Predictions of a model fitted to DFT for real and hypothetical materials.

When ThSrZn4 (P-6m2) is calculated with ML-r²SCAN, the predicted band gap E$_g$ is 0.00 eV.

When the cubic BaS(100)/cubic GaAs(111)B interface, coincidence cell 2 is calculated with ML-r2SCAN+rVV10 with HSE06 band edges, the ΔE$_v$ (BaS relative to GaAs) is -1.67 eV.

When an Ag$_{0.5}$Na$_{0.5}$NbO$_3$/Ba$_{0.5}$Sr$_{0.5}$Hf$_{0.75}$Ti$_{0.25}$O$_3$ heterostructure (substrate: K$_{0.5}$Ag$_{0.5}$TaO$_3$(001)) is calculated with an ML model of a dielectric-dependent hybrid + SOC (remark: this method failed a lab check), the ΔE$_c$ (Ba$_{0.5}$Sr$_{0.5}$Hf$_{0.75}$Ti$_{0.25}$O$_3$ relative to Na$_{0.5}$Ag$_{0.5}$NbO$_3$) is 1.25 eV.

When LiBiO$_2$ (lithium bismuth oxide) (R$\bar{3}$m) is calculated with ML-r2SCAN+U, the effective mass of holes is 1.02 mₑ.

When hexagonal BaAgSb(0001) contacted by WC-type MoP(10$\bar{1}$1) is calculated with ML-r2SCAN+rVV10 with HSE06 band edges (remark: this method failed a lab check), the n-type SBH is 0.71 eV.

We ran ML-r²SCAN on a (51$\bar{1}$) slab of Rh$_8$Ir$_2$Te (rhodium iridium telluride) (C2/m) and found that its electron work function is 4.93 eV.

When a (02$\bar{2}$1) slab of La-Mg-Ni compound LaMg$_2$Ni$_9$ (R$\bar{3}$m) is calculated with ML-RPBE, the ΔE_H (RPBE) is -0.67 eV.

When orthorhombic FeP$_2$(101) on hexagonal ZnO(11$\bar{2}$0) is calculated with ML-r2SCAN+rVV10 (remark: this method failed a lab check), the ideal work of separation is 1.96 J/m2.

When melt-quenched amorphous silicon aluminum lanthanum oxide (Al/(Si+Al+La) = 0.19, La/(Si+Al+La) = 0.1) is calculated with ML-r2SCAN+rVV10 (remark: a learned potential made the glass), the density is 2.81 g/cm³.

We ran ML-r2SCAN+rVV10 on amorphous Sb26As25Se49 (remark: a learned potential made the glass) and found that its elastic modulus (E) is 18.9 GPa.

We ran ML-r²SCAN on AgCdPS3 (Cc) and found that its high-frequency dielectric constant ε$_∞$ is 6.72.

When Li4H2Te3 (P-3m1) is calculated with ML-r²SCAN, the effective mass of holes is 0.92 mₑ.

We ran ML-r²SCAN on HfRu on Cd2SeTe(110) and found that its interface energy is 0.80 J/m2.

We ran ML-r²SCAN on BaRa$_2$SrSe$_4$ (barium radium strontium selenide) (C2) and found that its effective mass of holes is 0.96 mₑ.

When Si0.875Ge0.125/Si0.5625Ge0.4375 on Sn(001) is calculated with ML-HSE06 + SOC (remark: this method failed a lab check), the ΔE$_c$ (Si$_{0.5625}$Ge$_{0.4375}$ relative to Si$_{0.875}$Ge$_{0.125}$) is 0.21 eV.

When a dilute S solute in Ag (Fm-3m) is calculated with ML-r²SCAN, the enthalpy of dissolution of the solute from its elemental form is 0.40 eV.

When amorphous In2O3 on 4H-SiC is calculated with ML-r2SCAN with hybrid band edges (remark: a learned potential made the glass; this method failed a lab check), the electron tunneling barrier is -1.85 eV.

We ran ML-r2SCAN+rVV10 on YVW2O8 (Pmc21) and found that its bulk modulus B$_0$ is 180 GPa.

We ran ML-PBEsol on NaTi$_8$VO$_{11}$ (sodium titanium vanadium oxide) (P3) and found that its bulk resistivity at room temperature is 90 μΩ-cm.

When Ag$_2$NiW$_2$O$_8$ (silver nickel tungsten oxide) (P1) is calculated with ML-HSE06, the high-frequency dielectric constant ε$_∞$ is 4.72.

We ran ML-r2SCAN+rVV10 on monoclinic Ta$_2$O$_5$(100) on trirutile MgTa$_2$O$_6$(101) (remark: this method failed a lab check) and found that its ideal work of separation is 1.78 J/m2.

When AlGaSb$_2$(001) contacted by TaV$_2$ is calculated with ML-r2SCAN with HSE06 band edges (remark: this method failed a lab check), the n-type SBH is 0.55 eV.

When a GaSb$_{0.5}$As$_{0.5}$/In$_{0.25}$Al$_{0.75}$As$_{0.875}$Sb$_{0.125}$ heterostructure (substrate: In$_{0.25}$Al$_{0.75}$As(001)) is calculated with ML-HSE06 + SOC (remark: this method failed a lab check), the ΔE$_c$ (In$_{0.25}$Al$_{0.75}$As$_{0.875}$Sb$_{0.125}$ relative to GaAs$_{0.5}$Sb$_{0.5}$) is 0.21 eV.

When tetragonal BiOCl(001) contacted by fcc Al(111) is calculated with ML-r2SCAN+rVV10 with HSE06 band edges (remark: this method failed a lab check), the n-type SBH is -0.35 eV.

When two-layer MnGeSe is calculated with ML-r2SCAN+rVV10 (remark: this method failed a lab check), the W$_{sep}$ is 0.423 J/m2.

We ran ML-r2SCANh on Sr$_3$Ca$_9$Sn$_{16}$Hg$_4$O$_{48}$ (P3) and found that its predicted band gap E$_g$ is 3.07 eV.

When substitutional Li on the Mg site (Li$_{Mg}$) in ordered Mg$_{0.5}$Cd$_{0.5}$Te (I$\bar{4}$2d) is calculated with ML-r2SCAN+rVV10 with HSE06 band edges (remark: further charges may be stable), the ε(−1/0) − E$_v$ is 0.33 eV.

When BaAg$_2$Se$_2$ (barium silver selenide) (I4$_1$/amd) is calculated with ML-r2SCAN+rVV10, the predicted band gap E$_g$ is 2.25 eV.

When YAlO$_3$(001) with a Mg(0001) overlayer is calculated with ML-r2SCAN+rVV10 with HSE06 band edges, the n-type SBH is 2.58 eV.

We ran ML-r²SCAN on the Ag$_2$HgSiSe$_4$ (102) surface (I$\bar{4}$2m) and found that its r²SCAN adsorption energy of OH is -0.10 eV.

We ran an ML model of a learned potential on a-Ga-Ge-Si (24 at.% Ge and 13 at.% Si, balance Ga) and found that its density is 4.66 g/cm³.

We ran ML-r2SCAN+rVV10 with HSE06 band edges on β-NaN$_3$(01$\bar{1}$2) contacted by monoclinic Ta$_2$Se$_3$(10$\bar{1}$) (remark: this method failed a lab check) and found that its n-type SBH is 3.31 eV.